{"formula": "Ca₄PIr₂C", "sg": "P4/m, No. 83", "xc": "ML-r²SCAN+rVV10", "optical absorption per unit volume of a small spherical particle in water between 700 and 1350 nm [μm²/μm³]": 7.63}
{"formula": "TiWMoMn", "sg": "F4̄3m, No. 216", "xc": "ML-DFT-r2SCAN", "optical absorption per unit volume of a small spherical particle in water between 700 and 1350 nm [μm²/μm³]": 3.89}
{"formula": "Mg₂Sn₄Zr₃", "sg": "Cmce, No. 64", "xc": "ML-DFT-r2SCAN", "optical absorption per unit volume of a small spherical particle in water between 700 and 1350 nm [μm²/μm³]": 4.71}
{"formula": "V₄CrRh₃", "sg": "Pmmm, No. 47", "xc": "ML-DFT-r2SCAN", "optical absorption per unit volume of a small spherical particle in water between 700 and 1350 nm [μm²/μm³]": 3.64}
{"formula": "Li₁₃As₅", "sg": "P3̄m1, No. 164", "xc": "ML-DFT-r2SCAN", "optical absorption per unit volume of a small spherical particle in water between 700 and 1350 nm [μm²/μm³]": 4.09}
{"formula": "ZrRh₄Pd₃", "sg": "R3̄m, No. 166", "xc": "ML-DFT-r2SCAN", "optical absorption per unit volume of a small spherical particle in water between 700 and 1350 nm [μm²/μm³]": 2.88}
{"formula": "Pd₂Zn₂In₃", "sg": "Cmmm, No. 65", "xc": "ML-DFT-r2SCAN", "optical absorption per unit volume of a small spherical particle in water between 700 and 1350 nm [μm²/μm³]": 3.47}
{"formula": "B1 ThSe", "xc": "ML-DFT-r2SCAN", "optical absorption per unit volume of a small spherical particle in water between 700 and 1350 nm [μm²/μm³]": 4.44}